Estimates, from a fitted model

# ML-estimated average atomic volume [Å³ per atom]; ML-estimated melting point T_m [K]; ML-estimated thermal conductivity k [W/(m K)]; ML-estimated formation enthalpy [eV atom⁻¹]
P9Pd13, 14.57 1253 18.2 -0.54
AlFePb3O8, 12.62 1387 2.39 -1.64
KBiCrCl2O4, 20.4 777 1.15 -1.62
CsMnBiO4, 18.28 1203 1.06 -1.72
K2Re2O5, 12.81 1658 11.3 -1.80
TlHgP3S6, 23.9 718 0.84 -0.32
SnPdS3, 21.4 1064 5.5 -0.49
Ca7O2Tl3, 24.0 1361 7.1 -1.38
CuTiH6 (P-1), 7.09 637 6.9 0.02
Rb2MgH4, 18.65 732 2.48 -0.34
NaMgAsO4, 12.12 1382 3.44 -2.24
Sr2LaSbO6, 14.91 2318 2.07 -2.96
H3NdV2O8, 11.67 1050 2.17 -2.28
Nd3Si4Ni29B10, 10.93 1597 14.4 -0.45
V5H7N3O3 (P21/c), 8.09 1190 4.99 -1.03
TiPtF6, 13.55 796 2.21 -2.59
SnPH2CN3 (P21/c), 12.71 779 3.11 -0.20
SrP2H12SeCl2O11, 11.32 627 1.01 -1.51
Er4PrBiS9, 22.4 1671 0.69 -1.92
H3TcC2Cl2N2, 14.52 487 2.09 -0.17
Ta3Se4, 21.2 1756 1.71 -0.84
Rb3Nb2Ag8Se15, 27.6 923 0.362 -0.55
YbBiLi, 26.2 1315 2.01 -0.85
Sm5O11, 13.39 2291 4.06 -3.24